Machine-learning estimates, not calculations

| Compound | Symmetry | Case | Method | Migration barrier [eV] |
|---|---|---|---|---|
| polar orthorhombic HfO₂ | Pca2₁ | vacancy-assisted diffusion of substitutional yttrium on hafnium sites, -5 charge state | ML-predicted r²SCAN | 2.68 |
| HfZrO4 | Pc | P migration by the interstitial mechanism, ordered ferroelectric, charge +1 | ML-r²SCAN | 1.35 |
| ZnTe | - | chromium diffusing interstitially, +1 charge state | estimated r²SCAN | 0.49 |
| AlAs | - | rhenium diffusing interstitially, +2 charge state | surrogate r²SCAN | 1.18 |